compound; space group; system; method; remark; result
C8H8N2O; P-1; H vacancy defect (VH), in the growth that favours it most; ML-r²SCAN+rVV10 with HSE06 band edges; further charges may be stable; energy of defect formation with the Fermi level at the gap centre 1.7 eV
CaPt3B; P4mm; -; an ML model of the bands' velocities (r²SCAN, with PBEsol's spin-orbit correction); -; Drude plasma frequency calculated with r2SCAN 4.6 eV